Neural-network predictions for materials that may not exist (not simulated directly):

InAs/In0.3125Al0.25Ga0.4375As on InAs(001)
functional: ML-HSE06 + spin-orbit coupling
remark: this method failed a lab check
valence band offset (InAs relative to In0.3125Al0.25Ga0.4375As): -0.11 eV

La6V23 (No. 225)
functional: ML-r²SCAN
Drude plasma frequency: 1.68 eV